Estimates for ideal, clean interfaces

| Compound | Theory | Remark | Ideal work of separation [J m⁻²] |
|---|---|---|---|
| YB₂(101̄1) (P6/mmm) on LaSb(100) (Fm3̄m) | estimated r²SCAN+rVV10 | - | 1.37 |
| R-3m PtCoO2(0001) on Pm-3m SrHg(110) | estimated r²SCAN+rVV10 | - | 3.86 |
| Sm(0001) (P6₃/mmc) on V₅Si₃(110) (I4/mcm) | estimated r²SCAN+rVV10 | - | 3.32 |
| TiSi(210) (Pnma) on LaSn₃(100) (Pm3̄m) | estimated r²SCAN+rVV10 | - | 1.84 |
| Fm-3m ThO2(111) on P-3m1 La2O3(01-11) | estimated r²SCAN+rVV10 | - | 1.49 |
| IrO₂(100) (P4₂/mnm) on BN(0001) (P6₃/mmc) | estimated r²SCAN+rVV10 | this method failed a lab check: work of separation | 0.41 |
| InOF(101) (Fddd) on CuI(110) (F4̄3m) | estimated r²SCAN+rVV10 | - | 0.39 |
| NbN(101̄0) (P6̄m2) on Ca₂AsI(101̄4) (R3̄m) | estimated r²SCAN+rVV10 | this method failed a lab check: work of separation | 0.92 |
| Ta₂C(0001) (P3̄m1) on Cu₂ZnSnS₄(100) (I4̄) | estimated r²SCAN+rVV10 | this method failed a lab check: work of separation | 2.99 |
| Sr(0001) (P6₃/mmc) on V₆Si₅(011) (Ibam) | estimated r²SCAN+rVV10 | - | 1.84 |
| V₃Sb(100) (Pm3̄n) on FeNi₃(100) (Pm3̄m) | estimated r²SCAN+rVV10 | - | 4.65 |
| Nb₃Al₂C(110) (P4₁32) on InGaP₂(100) (P4̄m2) [zincblende (110)] | estimated r²SCAN+rVV10 | this method failed a lab check: work of separation | 2.12 |